{"formula": "NiTc on an a-HfSiO4 substrate", "xc": "ML-DFT-r2SCAN", "remark": "a learned potential made the glass", "unrelaxed W_sep [J/m2]": 1.20}
{"formula": "largely disordered CaMg on an a-Al2O3 substrate", "xc": "ML-DFT-r2SCAN", "remark": "a learned potential made the glass", "unrelaxed W_sep [J/m2]": 2.83}
{"formula": "Ga3Hf on an a-Al2O3 substrate", "xc": "ML-DFT-r2SCAN", "remark": "a learned potential made the glass", "unrelaxed W_sep [J/m2]": 0.84}
{"formula": "crystalline Be on an a-ZrO2 substrate, with 2 interfacial O atoms per nm²", "xc": "ML-DFT-r2SCAN", "remark": "a learned potential made the glass", "unrelaxed W_sep [J/m2]": 3.06}
{"formula": "IrNb on amorphous HfSiO4", "xc": "ML-DFT-r2SCAN", "remark": "a learned potential made the glass", "unrelaxed W_sep [J/m2]": 2.04}
{"formula": "AlNi on an a-Al2O3 substrate", "xc": "ML-DFT-r2SCAN", "remark": "a learned potential made the glass", "unrelaxed W_sep [J/m2]": 1.56}
{"formula": "Ga3La on an a-HfO2 substrate", "xc": "ML-DFT-r2SCAN", "remark": "a learned potential made the glass", "unrelaxed W_sep [J/m2]": 1.97}
{"formula": "Pt3Ga on amorphous HfO2 with 7 O/nm² between them", "xc": "ML-DFT-r2SCAN", "remark": "a learned potential made the glass", "unrelaxed W_sep [J/m2]": 2.84}
{"formula": "crystalline CrMo on an a-HfO2 substrate", "xc": "ML-DFT-r2SCAN", "remark": "a learned potential made the glass", "unrelaxed W_sep [J/m2]": 2.71}
{"formula": "crystalline Ta3TiN4 on amorphous ZrO2 with 4.5 O/nm² between them", "xc": "ML-DFT-r2SCAN", "remark": "a learned potential made the glass", "unrelaxed W_sep [J/m2]": 4.87}
{"formula": "crystalline TaNaN2 on an a-ZrO2 substrate", "xc": "ML-DFT-r2SCAN", "remark": "a learned potential made the glass", "unrelaxed W_sep [J/m2]": 2.28}
{"formula": "largely disordered Sc3Zn on amorphous HfO2 with 4.5 O/nm² between them", "xc": "ML-DFT-r2SCAN", "remark": "a learned potential made the glass", "unrelaxed W_sep [J/m2]": 4.06}
{"formula": "Ir3W on an a-Al2O3 substrate", "xc": "ML-DFT-r2SCAN", "remark": "a learned potential made the glass", "unrelaxed W_sep [J/m2]": 1.75}
{"formula": "Mo3Sn on an a-HfO2 substrate", "xc": "ML-DFT-r2SCAN", "remark": "a learned potential made the glass", "unrelaxed W_sep [J/m2]": 0.97}
{"formula": "largely disordered AuTi on amorphous HfO2 with 7 O/nm² between them", "xc": "ML-DFT-r2SCAN", "remark": "a learned potential made the glass", "unrelaxed W_sep [J/m2]": 3.87}
{"formula": "crystalline HfWC2 on an a-HfO2 substrate, with 4.5 interfacial O atoms per nm²", "xc": "ML-DFT-r2SCAN", "remark": "a learned potential made the glass", "unrelaxed W_sep [J/m2]": 3.34}
{"formula": "crystalline Ir3MoC4 on an a-Al2O3 substrate", "xc": "ML-DFT-r2SCAN", "remark": "a learned potential made the glass", "unrelaxed W_sep [J/m2]": 1.30}
{"formula": "crystalline Ti3ScN4 on an a-Al2O3 substrate, with 2 interfacial O atoms per nm²", "xc": "ML-DFT-r2SCAN", "remark": "a learned potential made the glass", "unrelaxed W_sep [J/m2]": 2.79}
{"formula": "Mg3Hf on an a-SiO2 substrate", "xc": "ML-DFT-r2SCAN", "remark": "a learned potential made the glass", "unrelaxed W_sep [J/m2]": 1.19}
{"formula": "crystalline Hf3TiC4 on an a-ZrO2 substrate", "xc": "ML-DFT-r2SCAN", "remark": "a learned potential made the glass", "unrelaxed W_sep [J/m2]": 2.12}
{"formula": "crystalline W3Sc on an a-HfSiO4 substrate, with 2 interfacial O atoms per nm²", "xc": "ML-DFT-r2SCAN", "remark": "a learned potential made the glass", "unrelaxed W_sep [J/m2]": 2.41}
{"formula": "Cr3Ag on an a-SiO2 substrate", "xc": "ML-DFT-r2SCAN", "remark": "a learned potential made the glass", "unrelaxed W_sep [J/m2]": 0.47}
{"formula": "Ba3Ta on an a-Al2O3 substrate", "xc": "ML-DFT-r2SCAN", "remark": "a learned potential made the glass", "unrelaxed W_sep [J/m2]": 2.45}
{"formula": "crystalline Ti3MoC4 on an a-Al2O3 substrate", "xc": "ML-DFT-r2SCAN", "remark": "a learned potential made the glass", "unrelaxed W_sep [J/m2]": 0.97}